Surrogate-model predictions

HfZrO4 (Pc), Cu on Zr's site next to Mn on Hf's site, an ordered alloy / estimated HSE06 / defect-pair binding energy for Cu_Zr(-1) + Mn_Hf(0) → Cu_Zr–Mn_Hf(-1) 0.53 eV
anatase TiO2, B_Ti-Ga_Ti complex / estimated HSE06 / pair binding energy for a Fermi level at the host's own trapped hole's level 0.84 eV